Approximate values from a learned model for materials that may not exist (not calculations).

LiRh2Sn2Ge2 [R-3m, No. 166], (0001) slab | ML-RPBE | RPBE-calculated adsorption energy E_ads for COOH -0.06 eV
KNaMn2Si4O12 [C2/m, No. 12] | ML-r²SCAN+U | electron band mass 9.7 m0
Ti3IrAl2C [Fd-3m], (311) surface | ML-DFT (r2SCAN) | work function Φ 3.86 eV
amorphous SiO2/HfO2 with an oxide layer of Pm | ML-DFT (r2SCAN) (remark: a learned potential made the glass; this method failed a lab check; the HfO2 is largely crystalline) | threshold voltage shift -0.546 V
Mg2Mn(AsO4)2 [P21/c], Mg migration by the vacancy mechanism, charge: 2, path: the easiest | ML-HSE06 on a learned potential's paths | barrier height for migration 1.94 eV
SrHfO3–CaHfxSn1−xO3 (x = 0.25) heterointerface, coherently strained to (001)-oriented PbTiO3 | an ML model of a dielectric-dependent hybrid + SOC (remark: this method failed a lab check) | barrier height for electrons going from SrHfO3 to CaHf0.25Sn0.75O3 -0.91 eV
BaGaNbO5 [C2/c], (112) surface | ML-DFT (r2SCAN) | ionisation energy 6.19 eV
SrRhSb [Pnma, No. 62], (013) slab | ML-DFT (r2SCAN) | γ_surf 0.77 J m⁻²
AgZnSe2 [C2/m, No. 12], V_Se^0 center, Se-rich | ML-DFT (r2SCAN) | defect formation enthalpy ΔHf 0.94 eV
Ag4SiO4 (silver orthosilicate) [P42/n, No. 86], H_i center | ML-r²SCAN with HSE06 band edges (remark: further charges may be stable) | (+/0) thermodynamic transition level above the valence band edge 1.67 eV
YSb3S6 [P21/m, No. 11], (001) slab | ML-r²SCAN+rVV10 | ionisation energy 5.99 eV
Ti6RhBi2 [P-62m, No. 189] | ML-DFT (r2SCAN) | modulus of rigidity (G) 50 GPa
InSe(0001) (P63/mmc)/rhombohedral Bi2GeTe4(0001) | ML-r²SCAN+rVV10 with HSE06 band edges | barrier height for holes going from InSe to Bi2GeTe4 -0.50 eV
β-(InxGa1−x)2O3 (x = 0.25)–β-AlxIn1−xGaO3 (x = 0.75) heterointerface, coherently strained to (−201)-oriented β-AlInO3 | an ML model of a dielectric-dependent hybrid + SOC (remark: this method failed a lab check) | barrier height for holes going from β-In0.5Ga1.5O3 to β-Al0.75In0.25GaO3 0.20 eV
Pr8Th [I4/mmm, No. 139] | ML-DFT (r2SCAN) (remark: 4f levels left out) | estimated Eg 0.00 eV
Ru2Rh [I4/mcm, No. 140], (100) slab | ML-DFT-PBEsol | γ_surf 3.10 J m⁻²
Sr3Ga4Te2S5 [P6222, No. 180], (0001) slab | ML-r²SCAN+rVV10 | γ_surf 0.64 J m⁻²
cubic HfO2(111) on monoclinic Ga2O3(100) | ML-r²SCAN+rVV10 (remark: this method failed a lab check) | work of separation (WoS) 1.31 J m⁻²
Ce2SnIn8 [P4/mmm, No. 123] | ML-DFT (r2SCAN) | ΔEf -0.42 eV atom⁻¹
β-Al0.25In0.25Ga1.5O3–β-AlxIn1−xGaO3 (x = 0.5) heterointerface, coherently strained to (001)-oriented β-Al0.5In0.25Ga1.25O3 | an ML model of a dielectric-dependent hybrid + SOC (remark: this method failed a lab check) | barrier height for holes going from β-Al0.25In0.25Ga1.5O3 to β-Al0.5In0.5GaO3 -0.19 eV
Co(0001) on SiC(10−10) (4H structure) | ML-r²SCAN+rVV10 with HSE06 band edges | n-type Schottky barrier 1.64 eV
CsLiEu2O4 [Cmcm, No. 63] | ML-DFT (r2SCAN) | bare plasma frequency ωpl 0.55 eV
orthorhombic CaTiO3(001) covered by cubic LuRh2(100) | ML-r²SCAN+rVV10 with HSE06 band edges (remark: this method failed a lab check) | n-type Schottky barrier 0.31 eV
CoPd5Te [P4/mmm, No. 123], (111) slab | ML-DFT-PBEsol | work function Φ 4.77 eV
Lu2Mg2BeHfTi2O12 [I41/acd, No. 142], at 300 kelvin | ML-DFT (r2SCAN) | κ_lat without phonon-isotope scattering 4.4 W/m·K
NaBi2NbO6 [Pa-3, No. 205] | ML-r²SCAN+U | estimated Eg 3.41 eV
Y0.55Co0.42Ni0.03 glass | ML-DFT (r2SCAN) (remark: a learned potential made the glass) | per-atom formation energy 0.03 eV atom⁻¹
Pb3(AsO4)2 (trilead diarsenate) [R-3m, No. 166] | ML-DFT (r2SCAN) | effective mass of holes 1.88 m0
Pm-3m KTaO3(110) on I41/a NbO2(100) | ML-r²SCAN+rVV10 (remark: this method failed a lab check) | work of separation (WoS) 1.35 J m⁻²
RhZr/a-ZrO2 | ML-DFT (r2SCAN) (remark: a learned potential made the glass) | unrelaxed W_sep 3.53 J m⁻²
CsRbTiAs2 [C2/m, No. 12] | ML-r²SCAN+rVV10 (remark: without LO-TO splitting) | maximum zone-center phonon frequency (no LO-TO splitting) 344 cm-1
amorphous Al0.87La0.13O1.5 | ML-DFT (r2SCAN) (remark: a learned potential made the glass) | estimated Eg (with band tails) 4.11 eV